Approximate values from a learned model for materials that may not exist (not first-principles results).

Formula & Method & Remark & Work of separation W_sep [J m⁻²] \\
\hline
BaCu4S3(010)/Sr2Al2O5(001) [P2_1/c] stack & ML-r2SCAN+rVV10 & this method failed a lab check & 0.9 \\